Approximate values from a learned model (not calculations):

compound  space group  case  method  remark  result
MgB$_{2}$(10$\bar{1}$1) (P6/mmm)/YPO$_{4}$(110) (I4$_{1}$/amd), coincidence cell 2  -  -  ML-r²SCAN+rVV10 with HSE06 band edges  this method failed a lab check  barrier height Φ$_{Bp}$ 5.50 eV
Sc$_{3}$YO$_{6}$  Cmc2$_{1}$, no. 36  -  ML-r2SCAN  -  polaron binding energy E$_{p}$ (holes) 288 meV
Cs$_{8}$Au$_{3}$HBr$_{4}$  P$\bar{4}$, no. 81  -  ML-r²SCAN + spin-orbit coupling  -  SOC-induced spin-splitting parameter α (conduction band) 0.0909 eV Å
CaScGa$_{2}$  Amm2, no. 38  -  ML-r2SCAN  -  real dielectric function ε$_{1}$(633 nm) -1.3
K4FeTe3  C2/c  -  ML-r²SCAN and r²SCAN+rVV10  -  α$_{e}$ 37.7 Å³ per formula unit
YNi$_{4}$P$_{2}$  R$\bar{3}$m, no. 166  -  ML-r2SCAN  -  R at λ = 450 nm 40.9 %
AgCu$_{2}$Cl$_{12}$  P$\bar{1}$, no. 2  -  ML-r²SCAN+D4  -  Young's modulus 16.0 GPa
W2Rh3Ir3  Amm2  -  ML-r2SCAN  -  R at λ = 450 nm 64.2 %
Na$_{3}$Ba$_{3}$BiSb$_{2}$  P$\bar{6}$2m, no. 189  -  ML-r²SCAN+rVV10  -  crystal density 4.95 g cm⁻³
Li$_{2}$MnSnO$_{4}$  I$\bar{4}$m2, no. 119  -  ML-r²SCAN+U  -  energy offset ΔE to the next same-spin valence band 0.145 eV
ScNb$_{3}$Se$_{6}$  R$\bar{3}$c, no. 167  -  ML-HSE06  -  net magnetization 0.000 μB per atom
GaP(110) (F$\bar{4}$3m)/Ca$_{3}$WO$_{6}$(001) (P2$_{1}$/c) interface  -  -  ML-r²SCAN+rVV10  -  shortest film–substrate distance 1.87 Å
Ca$_{3}$Hf$_{3}$BeSi$_{3}$B$_{2}$O$_{19}$  C2/c, no. 15  -  ML-r2SCAN  -  average speed of sound 4.23 km s⁻¹
a-TiZrO$_{x}$N$_{y}$ (Ti:Zr = 55:45, O:N = 52:48)  -  -  ML-r²SCAN+rVV10  a learned potential made the glass  mean bond length 2.087 Å
Sc$_{2}$Zn$_{3}$Cd$_{3}$N$_{6}$  P6$_{3}$/mmc, no. 194  -  ML-r2SCAN  -  centre of the most intense infrared absorption band 353 cm^-1
RbCs2AsS4  I-42m  -  ML-r²SCAN shifted to the HSE06 gap  -  ideal solar cell efficiency for a 0.5 μm thick absorber with direct absorption only 0.6 %
Ca$_{5}$Se$_{4}$O  Immm, no. 71  temp. 300 K  ML-r²SCAN+rVV10  -  median group velocity v$_{g}$ of the heat carriers 2.66 km s⁻¹
Sr(PF6)2  P-4m2  -  ML-r²SCAN and r²SCAN+rVV10  -  maximum polar-mode LO frequency ω$_{LO}$ 975 cm^-1
YTa$_{3}$(PO$_{4}$)$_{6}$  R3, no. 146  -  ML-r2SCAN  -  α$_{e}$ 47.6 Å³ per formula unit
plutonium tetrabromide  C2/m, no. 12  -  ML-r²SCAN + spin-orbit coupling  -  SOC-induced spin-splitting parameter α (conduction band) 0.0000 eV Å
C$_{14}$H$_{11}$Cl$_{2}$N  P2$_{1}$, no. 4  -  ML-r²SCAN+rVV10  -  average volume per atom 10.4 Å³ per atom
MnCu$_{2}$O$_{4}$  Imma, no. 74  -  ML-r²SCAN+U shifted to the HSE06 gap  -  RI at 589 nm (along c) 3.58
Rb$_{2}$NaRuBr$_{6}$  C2/m, no. 12  -  ML-r²SCAN+rVV10 shifted to the HSE06 gap  -  Abbe number 12.4
Ge$_{13}$H$_{14}$F$_{2}$N$_{6}$O$_{2}$  P$\bar{1}$, no. 2  -  ML-r²SCAN+rVV10  -  cohesive energy E$_{c}$ 3.78 eV atom⁻¹